| compound | symmetry | case | functional | ΔE for site exchange of a nearby atom pair [eV] |
|---|---|---|---|---|
| NaTa₂In | P4/nmm | interchange of one Ta atom and one In atom, charge: 0 | ML-r²SCAN | 1.61 |
| A15 Ti₃Sb | - | interchange of one Ti atom and one Sb atom, charge: 0 | ML-r²SCAN | 1.93 |
| Pa2Se | P63/mmc | Pa and Se on each other's sites, charge: 0 | ML-r²SCAN | 3.04 |
| CdZnSeS | P3m1 | interchange of one Zn atom and one S atom, charge: 0 | ML-r2SCAN+rVV10 | 4.54 |
| Hf₆Th₄Rh₃CN₂ | Cmcm | interchange of one C atom and one Rh atom, charge: 0 | ML-r²SCAN | 1.60 |
| Ir₂Sc₁₁ | I4̄3m | interchange of one Ir atom and one Sc atom, charge: 0 | ML-r²SCAN | 2.61 |
| Pb₂Sn₂O₇ | Fd3̄m | interchange of one O atom and one Pb atom, charge: 0 | ML-r²SCAN | 4.69 |
| Sr₃₀Fe₅Sb₆P₄ | Cmmm | interchange of one Fe atom and one Sb atom, charge: 0 | ML-r²SCAN | 1.70 |
| CrMg₄S₈ | Cm | interchange of one Cr atom and one Mg atom, charge: 0 | ML-r²SCAN | 0.36 |
| Re5Si8 | R3m | Si and Re on each other's sites, charge: 0 | ML-r²SCAN | 2.79 |
| ZrFe₆C₄ | R3̄m | interchange of one Fe atom and one C atom, charge: 0 | ML-r²SCAN | 3.07 |
| Sc₁₁Te₉As₂S₈ | Cmcm | interchange of one Te atom and one Sc atom, charge: 0 | ML-r2SCAN+rVV10 | 3.72 |
| BaZnGa₄O₈ | Imm2 | interchange of one Ba atom and one Zn atom, charge: 0 | ML-r²SCAN | 3.36 |
| ScNiIn2 | Cmcm | In and Ni on each other's sites, charge: 0 | ML-r²SCAN | 1.51 |
| Li₃BaHoO₄ | P2₁/m | interchange of one Li atom and one Ho atom, charge: 0 | ML-r2SCAN+U | 1.46 |
| Ba₆ZnNi₂Te₁₃Pb | Cm | interchange of one Ni atom and one Zn atom, charge: 0 | ML-r2SCAN+rVV10 | 0.49 |
| Ag₃Au₁₂Sb | P1 | interchange of one Ag atom and one Au atom, charge: 0 | ML-r²SCAN | -0.16 |
| antimony selenide (Sb₂Se₃) | P1̄ | interchange of one Sb atom and one Se atom, charge: 0 | ML-r2SCAN+rVV10 | 1.58 |
| HfZr5 | P6/mmm | Hf and Zr on each other's sites, charge: 0 | ML-r²SCAN | 0.04 |
| PrNiAg | P6̄2m | interchange of one Ni atom and one Ag atom, charge: 0 | ML-r²SCAN | 0.41 |
| Dy₂Mg₁₂Zn₃Ni₆Ag₂ | R3m | interchange of one Ni atom and one Ag atom, charge: 0 | ML-r²SCAN | -0.09 |
| Cd2SiO4 | Pnma | Cd and Si on each other's sites, charge: 0 | ML-r²SCAN | 4.85 |
| Ca₄MgHgAs₄ | P2₁ | interchange of one Hg atom and one Mg atom, charge: 0 | ML-r²SCAN | 0.19 |
| Pd₁₅PtCd₄ | P4/mmm | interchange of one Cd atom and one Pt atom, charge: 0 | ML-r²SCAN | -0.07 |
| NbPO5 | P21/c | Nb and P on each other's sites, charge: 0 | ML-r²SCAN | 2.44 |
| Ti₃NbGe₂ | I4mm | interchange of one Ge atom and one Nb atom, charge: 0 | ML-r²SCAN | 2.24 |
| LaYRh₂Ga₂ | P6̄m2 | interchange of one La atom and one Y atom, charge: 0 | ML-r²SCAN | -0.02 |
| Fe₅Ir₄ | I4/mmm | interchange of one Ir atom and one Fe atom, charge: 0 | ML-r²SCAN | 0.05 |
| NiGe₅As₆Au₁₀ | Pnma | interchange of one Ge atom and one Ni atom, charge: 0 | ML-r²SCAN | 1.28 |
| Fe₂SbTe₃ | Pm | interchange of one Fe atom and one Te atom, charge: 0 | ML-r2SCAN+rVV10 | 3.45 |
| LaY₅P₆ | Im3̄m | interchange of one La atom and one P atom, charge: 0 | ML-r²SCAN | 6.73 |
| Ag2Cr2TiSe6 | P-31m | Cr and Ti on each other's sites, charge: 0 | ML-r²SCAN | 0.02 |